Neural-network predictions for materials that may not exist (not first-principles results):

With ML-r2SCAN on a learned potential's paths, we obtain for O vacancy (Vac_O) diffusion in tetragonal Ga₂SrO₄ (I4₁/a) (ion charge: -2, path: the easiest) a migration energy ΔE_m of 0.65 eV.
With ML-r2SCAN on a learned potential's paths, we obtain for S vacancy (Vac_S) diffusion in orthorhombic Ti₁₂NaK₂Se₈S₁₆ (Cmmm) (path: the easiest) a migration energy ΔE_m of 1.16 eV.
Calculations on B vacancy (Vac_B) diffusion in monoclinic Nb₂Ta₄B₉ (C2/m) (path: the easiest) with ML-r2SCAN on a learned potential's paths yield a migration energy ΔE_m of 1.57 eV.
With ML-r2SCAN on a learned potential's paths, we obtain for O vacancy (Vac_O) diffusion in orthorhombic La₆Si₄Ge₂O₂₁ (Pnma) (ion charge: -2, path: the easiest) a migration energy ΔE_m of 0.61 eV.
With ML-r2SCAN on a learned potential's paths, we obtain for interstitial Pd (Pdᵢ) diffusion in orthorhombic Pd₂Nb (Fddd) (path: the easiest) a migration energy ΔE_m of 0.27 eV.
With ML-r2SCAN on a learned potential's paths, we obtain for I vacancy (Vac_I) diffusion in monoclinic HoI₃O₉ (P2₁/c) (ion charge: 2, path: the easiest) a migration energy ΔE_m of 1.50 eV.
Calculations on Y migration by the vacancy mechanism in YIn2N3 (Pnnm) (charge: 1, path: the easiest) with ML-HSE06 on a learned potential's paths yield a migration energy ΔE_m of 2.37 eV.
With ML-r2SCAN on a learned potential's paths, we obtain for Se vacancy (Vac_Se) diffusion in orthorhombic PbSe₂ (Pbcn) (path: the easiest) a migration energy ΔE_m of 0.53 eV.
Calculations on O migration by the vacancy mechanism in AlSnTaO6 (P-421m) (charge: -2, path: the easiest) with ML-HSE06 on a learned potential's paths yield a migration energy ΔE_m of 1.40 eV.
Calculations on Ru migration by the interstitial mechanism in Ca3RuO5 (P21) (charge: 2, path: the easiest) with ML-r2SCAN+rVV10 on a learned potential's paths yield a migration energy ΔE_m of 0.77 eV.
Calculations on O migration by the vacancy mechanism in GaAl3O6 (I41/amd) (charge: -2, path: the easiest) with ML-r2SCAN on a learned potential's paths yield a migration energy ΔE_m of 1.38 eV.
With ML-HSE06 on a learned potential's paths, we obtain for O vacancy (Vac_O) diffusion in monoclinic NiLi₄SbO₆ (C2) (ion charge: -2, path: the easiest) a migration energy ΔE_m of 0.89 eV.